According to ML-r2SCAN+rVV10, FeSi8As7S8 (P1, no. 1) has a formation energy from the elements of -0.3 eV atom⁻¹. At the ML-r2SCAN level, Ti3CoC (Cmcm, no. 63) shows a formation energy from the elements of -0.5 eV atom⁻¹.